Estimates, from a fitted model

For each compound: ML-estimated thermal conductivity [W/mK]; ML-estimated formation enthalpy per atom [eV/atom]
KCa4Sr3Ba3V7O28, 1.9 -3.02
HoNaSe$_{2}$, 2.7 -1.92
Co$_{12}$Si$_{7}$Yb$_{2}$ (P$\bar{6}$), 9 -0.55
Zn$_{0.89}$Be$_{0.11}$Se, 5.1 -0.87
Na$_{9}$Te$_{5}$Tl, 1.0 -0.96
Cd$_{0.86}$Mg$_{0.14}$Se (P6$_{3}$mc), 2.7 -0.82
Tb₃SiAgS₇, 0.9 -1.72
Zr$_{0.95}$H$_{0.05}$N$_{0.56}$ (Fm$\bar{3}$m), 17 -1.52